Neural-network predictions for possibly hypothetical materials (not calculations):

Sr3CaSe4 (space group P4/mmm), at 300 K / ML-r2SCAN+rVV10 / mode-heat-capacity-weighted average anharmonic linewidth as a percentage of frequency: 0.89
Ti5RuPd4 (space group No. 123) / ML-r2SCAN / volume-specific absorption cross-section σ_abs/V of a small sphere in H₂O (700–1350 nm): 6.01 μm²/μm³